| crystal | space group | system | method | surface energy [J/m2] |
|---|---|---|---|---|
| Pa₂PtCu₃ | P6₃/mmc | (21-30) face | ML-DFT (r2SCAN) | 1.7 |